AgSn4(AsO4)3 (space group I-42d); ML-r2SCAN; Poisson's ratio ν 0.278